Estimates for ideal, clean interfaces

With surrogate r²SCAN+rVV10, we obtain for monoclinic Ga2O3(100) covered by cation-ordered rock-salt Li3NbO4(100) a W_sep of 1.59 J/m². With surrogate r²SCAN+rVV10, we obtain for P4/mmm Ba2Nb5O9(001) on Pmmn RuB2(110) a W_sep of 1.64 J/m².